Approximate values from a learned model for real and hypothetical materials:

RuBi₄Pr in #1 | ML-r2SCAN+rVV10 | shear sound velocity: 1.32 km s⁻¹